Estimates for ideal, clean interfaces

Calculations on P63/mmc V2AlC(10-10) on Cmcm ScSi(010) with ML-r2SCAN+rVV10 yield a work of separation of 1.71 J m⁻².
With ML-r2SCAN+rVV10, we obtain for P4/mmm MnPd(110) on P-6m2 WC(10-10) a work of separation of 3.49 J m⁻².
Calculations on a R-3c LaCuO3(11-20)/F-43m aluminum phosphide (110) junction with ML-r2SCAN+rVV10 (remark: this method failed a lab check: work of separation) yield a work of separation of 3.2 J m⁻².
With ML-r2SCAN+rVV10, we obtain for I41md TaAs(101) on Pbcn Mo2C(101) a work of separation of 4.02 J m⁻².
Calculations on Pm-3m Ba3SnO(110) on Fd-3m ZrW2(110) with ML-r2SCAN+rVV10 yield a work of separation of 1.82 J m⁻².
Calculations on a Pm-3n Mo3Ga(110)/P6_3/mmc indium monoselenide (0001) junction with ML-r2SCAN+rVV10 (remark: this method failed a lab check: work of separation) yield a work of separation of 2.13 J m⁻².
Calculations on P-62m Yb3Si5(10-11) on Cmc21 K2S3(100) with ML-r2SCAN+rVV10 (remark: this method failed a lab check: work of separation) yield a work of separation of 1.46 J m⁻².
Calculations on a P6_3mc cadmium sulfide (11-20)/Fm-3m sodium selenide (110) junction with ML-r2SCAN+rVV10 yield a work of separation of 0.46 J m⁻².
With ML-r2SCAN+rVV10, we obtain for a Fm-3m aluminum(100)/Fm-3m rubidium telluride (110) junction (remark: this method failed a lab check: work of separation) a work of separation of 0.42 J m⁻².
With ML-r2SCAN+rVV10, we obtain for a P4/mmm CoPt(100)/P6/mmm zirconium diboride (11-20) junction a work of separation of 4.88 J m⁻².
With ML-r2SCAN+rVV10, we obtain for R-3m PtTe(0001) on R-3m YOF(0001) (remark: this method failed a lab check: work of separation) a work of separation of 0.37 J m⁻².
Calculations on a R-3c gallium fluoride (0001)/P6_3/mmc molybdenum ditelluride (0001) junction with ML-r2SCAN+rVV10 yield a work of separation of 0.19 J m⁻².
With ML-r2SCAN+rVV10, we obtain for a Fd-3m ScNi2(111)/F-43m indium phosphide (110) junction (remark: this method failed a lab check: work of separation) a work of separation of 2.48 J m⁻².
Calculations on P63/mmc PdTe(0001) on Fd-3m Si(111) with ML-r2SCAN+rVV10 (remark: this method failed a lab check: work of separation) yield a work of separation of 2.37 J m⁻².
Calculations on a R-3m antimony(0001)/P4_2/nmc zirconia(001) junction with ML-r2SCAN+rVV10 (remark: this method failed a lab check: work of separation) yield a work of separation of 0.37 J m⁻².
Calculations on a Cmcm zirconium monosilicide (001)/P6_3/mmc lanthanum(0001) junction with ML-r2SCAN+rVV10 yield a work of separation of 2.49 J m⁻².
Calculations on Fm-3m CoSi2(111) on Fm-3m NiSi2(110) with ML-r2SCAN+rVV10 yield a work of separation of 2.17 J m⁻².
Calculations on a Fm-3m dysprosium dihydride (111)/Cmc2_1 potassium trisulfide (110) junction with ML-r2SCAN+rVV10 (remark: this method failed a lab check: work of separation) yield a work of separation of 0.95 J m⁻².
With ML-r2SCAN+rVV10, we obtain for Pm-3m HoHg(110) on P42/mnm MoO2(100) a work of separation of 2.49 J m⁻².
With ML-r2SCAN+rVV10, we obtain for a R-3m bismuth(01-15)/P4/mmm SrNb4O6(001) junction a work of separation of 0.79 J m⁻².
Calculations on a Pnma palladium monogermanide (101)/R-3m KSmS2(10-14) junction with ML-r2SCAN+rVV10 (remark: this method failed a lab check: work of separation) yield a work of separation of 0.84 J m⁻².
Calculations on P42/mnm IrO2(110) on P4/mbm KAlF4(001) with ML-r2SCAN+rVV10 (remark: this method failed a lab check: work of separation) yield a work of separation of 0.21 J m⁻².
With ML-r2SCAN+rVV10, we obtain for a Pm-3m MgAg(100)/Im-3m sodium(100) junction a work of separation of 1.13 J m⁻².
With ML-r2SCAN+rVV10, we obtain for P4/mmm FeNi(101) on I4/mmm In(101) a work of separation of 2.4 J m⁻².